Rough figures, taken from calculations and perturbed at random

monoclinic ZrO2 (P21/c), N on O's site next to Ti on Zr's site | approximate hybrid DFT (HSE06) | (−/2−) level's depth below the conduction band minimum: 1.3 eV
beta-Si3N4, Ge_Si | approximate hybrid DFT (HSE06) | (0/2−) level's depth below the conduction band minimum: 0.79 eV
ferroelectric orthorhombic HfO2, Sr_Hf–C_O pair | approximate hybrid DFT (HSE06) (remark: C_O–Sr_Hf(+4) has rearranged away from the named sites; C_O–Sr_Hf(+4) may not be converged) | (4+/+) level's depth below the conduction band minimum: 3.27 eV
GaN, Li_Ga–Ca_Ga pair | approximate hybrid DFT (HSE06) (remark: the host may rearrange around Ca_Ga–Li_Ga(+1); the host may rearrange around Ca_Ga–Li_Ga(0)) | (+/0) level's depth below the conduction band minimum: 3.42 eV
diamond-cubic Ge (Fd-3m), Bi on Ge's site next to a vacancy of Ge | approximate hybrid DFT (HSE06) | (−/2−) level's depth below the conduction band minimum: 0.9 eV
quartz (SiO2) (No. 154), Ge_Si–C_Si pair | approximate hybrid DFT (HSE06) (remark: the host may rearrange around C_Si–Ge_Si(-2)) | (0/2−) level's depth below the conduction band minimum: 1.37 eV